Output of a DFT surrogate for possibly hypothetical materials

Within ML-r2SCAN, quasi-harmonic to first order, Lu2O21Sc4Si6 [C2/m] is found to have a r²SCAN orientation-averaged coefficient of linear thermal expansion at 300 K of 2.4 ×10⁻⁶ K⁻¹. Pb2ZnO2Br2 [C2/m] was studied in ML-r2SCAN, quasi-harmonic to first order, where its r²SCAN orientation-averaged coefficient of linear thermal expansion at 300 K equals 17.0 ×10⁻⁶ K⁻¹. C11H18O3 [P2_1] was studied in ML-r2SCAN, quasi-harmonic to first order, where its r²SCAN orientation-averaged coefficient of linear thermal expansion at 300 K equals 25.8 ×10⁻⁶ K⁻¹. CaZn7Se8 [P3m1] was studied in ML-DFT-r2SCAN, where its average linear thermal expansivity at T = 300 K equals 7.6 ×10⁻⁶ K⁻¹. Within ML-DFT-r2SCAN, SrFe2As2 (strontium iron arsenide) [I4/mmm] is found to have an average linear thermal expansivity at T = 300 K of 14.2 ×10⁻⁶ K⁻¹. Fe5Ni [Cmmm] was studied in ML-r2SCAN+rVV10, quasi-harmonic to first order, where its r²SCAN orientation-averaged coefficient of linear thermal expansion at 300 K equals 10.9 ×10⁻⁶ K⁻¹. Within ML-DFT-r2SCAN, La4GaN2 (lanthanum gallium nitride) [Cmcm] is found to have an average linear thermal expansivity at T = 300 K of 10.2 ×10⁻⁶ K⁻¹. As2ClF2Sr2Ti2 [R3c] was studied in ML-DFT-r2SCAN, where its average linear thermal expansivity at T = 300 K equals 14.3 ×10⁻⁶ K⁻¹.